1. SnSe(100) [Pnma] with a Cr2AlC(0001) overlayer: ML-r2SCAN+rVV10 with HSE06 band edges (remark: this method failed a lab check) n-type barrier height 0.0 eV
2. Ba2Sb2S5 (space group Ima2), temp. 300 K: ML-r2SCAN+rVV10 phonon thermal conductivity of the isotopically pure crystal 0.9 W m⁻¹ K⁻¹